Predictions of a model fitted to DFT for materials that may not exist (not simulated directly).

## Ge3Zn2Ag4 (C2/m)
ML-r2SCAN results
plasma energy: 5.94 eV

## Mn5Co4Ir (P4/mmm)
ML-r2SCAN results
plasma energy: 3.76 eV

## Hf6MgSc2Ga2Fe2 (P4mm)
ML-r2SCAN results
plasma energy: 2.52 eV

## Cu2NiIr3 (C2/c)
ML-r2SCAN results
plasma energy: 3.94 eV

## Ti2PdSb (P-3m1)
ML-r2SCAN+rVV10 results
plasma energy: 2.57 eV

## Ni6Pd2Sb (P-1)
ML-r2SCAN results
plasma energy: 3.90 eV

## La2MgIn2 (P4/mbm)
ML-r2SCAN results
plasma energy: 2.67 eV

## Ca2LaMg2In2 (R-3m)
ML-r2SCAN results
plasma energy: 2.39 eV